{"formula": "SiAlLaOxNy glass (Si:Al:La = 48:31:21, O:N = 61:39)", "xc": "ML-r2SCAN+rVV10", "remark": "a learned potential made the glass", "volumetric mass density [g/cm^3]": 3.87}
{"formula": "As₄₅Ga₁₇Te₃₈ glass", "xc": "ML-r2SCAN+rVV10", "remark": "a learned potential made the glass", "volumetric mass density [g/cm^3]": 5.21}
{"formula": "amorphous Ge24Sb19Se36Te21", "xc": "ML-r2SCAN+rVV10", "remark": "a learned potential made the glass", "volumetric mass density [g/cm^3]": 5.15}
{"formula": "amorphous Zn53N23Ga20In4 oxide", "xc": "ML-r2SCAN+rVV10", "remark": "a learned potential made the glass", "volumetric mass density [g/cm^3]": 5.12}
{"formula": "amorphous Fe68Si32 oxynitride with 50% N", "xc": "ML-r2SCAN+rVV10", "remark": "a learned potential made the glass", "volumetric mass density [g/cm^3]": 4.37}
{"formula": "Ge₀.₄Ba₀.₃₁Si₀.₂₉O₁.₆₉ glass", "xc": "ML-r2SCAN+rVV10", "remark": "a learned potential made the glass", "volumetric mass density [g/cm^3]": 4.19}
{"formula": "Ta₀.₇₅Zn₀.₂₅O₂.₁₂₅ glass", "xc": "ML-r2SCAN+rVV10", "remark": "a learned potential made the glass", "volumetric mass density [g/cm^3]": 7.41}
{"formula": "Ti₀.₆₆Mg₀.₁₉Y₀.₁₅O₁.₇₃₅ glass", "xc": "ML-r2SCAN+rVV10", "remark": "a learned potential made the glass", "volumetric mass density [g/cm^3]": 4.07}